Estimated by a model fitted to DFT

* ferroelectric orthorhombic HfO2, Y dopant on a Hf site adjacent to a S dopant on an O site: estimated HSE06 hybrid DFT (remark: shallow levels aren't counted) transition level above valence band (+3/+1) 1.6 eV